Calculated results with some random noise added

Task: estimate the approximate DFT-HSE06 result for C replacing Si adjacent to interstitial F in α-quartz SiO<sub>2</sub> (space group P3<sub>2</sub>21, No. 154) (remark: C_Si–F_i(+1) can rearrange into a lower defect; C_Si–F_i(0) can rearrange into a lower defect; C_Si–F_i can rearrange into a lower defect).
Answer: charge-state transition level (+/0) under the CBM 5.73 eV

Q: What does approximate DFT-HSE06 give for Y on Hf's site next to Y on Hf's site in HfZrO4 (space group Pc) (an ordered alloy) (remark: the host may rearrange around Y_Hf–Y_Hf(+1))?
A: The charge-state transition level (+/0) under the CBM is 4.24 eV.

Q: What does approximate DFT-HSE06 give for B replacing Mg adjacent to a Mg monovacancy in B1 MgO?
A: The charge-state transition level (+/0) under the CBM is 6.41 eV.

Task: estimate the approximate DFT-HSE06 result for the Zn–vacancy pair in c-Si.
Answer: charge-state transition level (0/-) under the CBM 0.22 eV

Task: estimate the approximate DFT-HSE06 result for N replacing O in cubic Y<sub>2</sub>O<sub>3</sub>.
Answer: charge-state transition level (2+/0) under the CBM 4.17 eV

Task: estimate the approximate DFT-HSE06 result for interstitial O next to interstitial O in bixbyite In2O3 (space group Ia-3).
Answer: charge-state transition level (0/2-) under the CBM 0.4 eV

Task: estimate the approximate DFT-HSE06 result for Al on Si's site next to B on Si's site in β-Si3N4 (space group P63/m).
Answer: charge-state transition level (-/2-) under the CBM 4.24 eV

Task: estimate the approximate DFT-HSE06 result for Ge on Si's site next to Ti on Si's site in 4H-SiC (space group P63mc).
Answer: charge-state transition level (0/-) under the CBM -0.59 eV

Task: estimate the approximate DFT-HSE06 result for N replacing O adjacent to Sc replacing Zr in baddeleyite (ZrO<sub>2</sub>).
Answer: charge-state transition level (+/2-) under the CBM 2.92 eV

Task: estimate the approximate DFT-HSE06 result for Ba replacing Hf adjacent to Si replacing Hf in monoclinic HfO<sub>2</sub> (remark: the host may rearrange around Ba_Hf–Si_Hf(0)).
Answer: charge-state transition level (0/2-) under the CBM 3.59 eV